Properties predicted by machine learning

With ML-r2SCAN, we obtain for In4Pd2Rh [I4/mmm, tetragonal] a hydrostatic bulk modulus of 121 GPa.